Formula; Space group; System; Method; Result
SmAm4Se5; R-3m; (01-15) surface; ML-RPBE; E_ads(N) from RPBE 0.39 eV
(101)-oriented CoW2VB4 surface; Pmm2, orthorhombic; -; ML-BEEF-vdW, on RPBE's structures; BEEF-vdW chlorine adsorption energy E_ads -1.45 eV
RhPt2; Immm; (110) surface; an ML model of the study of adsorption in HSE06 (starting from r2SCAN's structures); ΔE_ads(CO) at the HSE06 level -1.92 eV
(20-1)-oriented OsNa4O4 surface; C2/m, monoclinic; -; an ML model of the study of adsorption in HSE06 (starting from r2SCAN's structures); H adsorption energy (HSE06) -0.29 eV
(111)-oriented CdCo4Zr surface; F-43m, cubic; -; an ML model of the study of adsorption in HSE06 (starting from r2SCAN's structures); S adsorption energy (HSE06) -2.69 eV
(111)-oriented TaP surface; Cmcm, orthorhombic; -; ML-RPBE; E_ads(N) from RPBE -0.82 eV
(10-1)-oriented V2S3 surface; P21/m, monoclinic; -; ML-RPBE; E_ads(O) from RPBE 0.69 eV
(11-21)-oriented Ni2Ta surface; P6222, hexagonal; -; an ML model of the study of adsorption in HSE06+D4 (starting from r2SCAN's structures); HSE06+D4 adsorption energy of fluorine -1.98 eV
(110)-oriented Zn2W surface; I4/mmm, tetragonal; -; ML-RPBE; E_ads(S) from RPBE -1.88 eV
Cu3TaSe4; P-43m; (100) surface; an ML model of the study of adsorption in HSE06 (starting from r2SCAN's structures); H adsorption energy (HSE06) 0.92 eV
(110)-oriented SnHfCu2 surface; Fm-3m, cubic; -; an ML model of the study of adsorption in HSE06+D4 (starting from r2SCAN's structures); HSE06+D4 adsorption energy of sulfur -2.85 eV
(21-31)-oriented CaScSiGeRh4 surface; R-3m, rhombohedral; -; ML-r²SCAN; r²SCAN ΔE_ads(C) 2.13 eV
Sr4PdTl3; P4/mmm; (111) surface; an ML model of the study of adsorption in HSE06+D4 (starting from r2SCAN's structures); CO adsorption energy (HSE06+D4) -1.16 eV
(001)-oriented Sb4Bi3Te surface; Pmmn, orthorhombic; -; an ML model of the study of adsorption in HSE06 (starting from r2SCAN's structures); S adsorption energy (HSE06) 0.23 eV
(001)-oriented IrZrMg surface; Pnma, orthorhombic; -; an ML model of the study of adsorption in HSE06+D4 (starting from r2SCAN+rVV10's structures); HSE06+D4 adsorption energy of sulfur -2.70 eV
(0001)-oriented ZnPdCa2 surface; R3m, rhombohedral; -; ML-RPBE; E_ads(O) from RPBE -1.88 eV
NiPdAl2Si2; P-4m2; (112) surface; ML-RPBE; E_ads of OH (RPBE) -0.98 eV
(001)-oriented CuIn2TiGe4 surface; C2/m, monoclinic; -; an ML model of the study of adsorption in HSE06+D4 (starting from r2SCAN's structures); HSE06+D4 adsorption energy of oxygen 0.69 eV
(110)-oriented chalcopyrite MgGeSb2 surface; -; -; an ML model of the study of adsorption in HSE06+D4 (starting from r2SCAN's structures); CO adsorption energy (HSE06+D4) -0.63 eV
(001)-oriented NiHf2Ge surface; P21/m, monoclinic; -; an ML model of the study of adsorption in HSE06+D4 (starting from r2SCAN's structures); HSE06+D4 adsorption energy of hydrogen -0.96 eV
Ni2Ti2Zn3Sn; I-42d; (110) surface; ML-r²SCAN; r²SCAN ΔE_ads(Cl) -2.24 eV
HfNb2Ge; Cmcm; (023) surface; ML-RPBE; E_ads of OH (RPBE) -2.05 eV
NpAsSe; P21/m; (100) surface; an ML model of the study of adsorption in HSE06 (starting from r2SCAN+rVV10's structures); O adsorption energy (HSE06) 0.63 eV
(001)-oriented TiScCN surface; P4/nmm, tetragonal; -; an ML model of the study of adsorption in HSE06+D4 (starting from r2SCAN's structures); HSE06+D4 adsorption energy of hydrogen -0.41 eV
(111)-oriented Sn2Ni20TiB6 surface; Fm-3m, cubic; -; ML-RPBE; E_ads of OH (RPBE) -0.21 eV
(111)-oriented Fe surface; Fm-3m, cubic; -; ML-RPBE; E_ads of CO (RPBE) -1.59 eV
(100)-oriented RuPbO4 surface; Cmmm, orthorhombic; -; ML-RPBE; E_ads of OOH (RPBE) 4.11 eV
(100)-oriented AlCa2SbO6 surface; Pmm2, orthorhombic; -; ML-BEEF-vdW, on RPBE's structures; BEEF-vdW oxygen adsorption energy E_ads 1.76 eV
(102)-oriented ZnSc2Si3 surface; Fmmm, orthorhombic; -; an ML model of the study of adsorption in HSE06 (starting from r2SCAN's structures); H adsorption energy (HSE06) -0.30 eV
PdNi2Sc12Au21; P-3m1; (0001) surface; ML-RPBE; E_ads of COOH (RPBE) -0.33 eV
(10-1)-oriented CdIr5Li6 surface; C2/m, monoclinic; -; an ML model of the study of adsorption in HSE06 (starting from r2SCAN's structures); S adsorption energy (HSE06) -2.62 eV
Si4B3N; R-3m; (01-18) surface; an ML model of the study of adsorption in HSE06 (starting from r2SCAN's structures); N adsorption energy (HSE06) -0.61 eV